Estimated by a model fitted to DFT

[ML-estimated r²SCAN+rVV10] Mg (10-11) (P63/mmc)/Ti2InN (0001) (P63/mmc) interface: work of separation per unit area = 2.73 J m⁻²
[ML-estimated r²SCAN+rVV10] Pd (001)/C-ended Ti3AlC (111) (antiperovskite type) stack (remark: this method has passed no lab check, and failed one on pairs that react): interface separation energy = 4.54 J m⁻²
[ML-estimated r²SCAN+rVV10] Pmmn Cu3Sn(100) on C2/m NbTe2(20-1): work of separation per unit area = 0.87 J m⁻²
[ML-estimated r²SCAN+rVV10] I4/mmm HfH2(101) on I4/mmm MoSi2(001): work of separation per unit area = 2.6 J m⁻²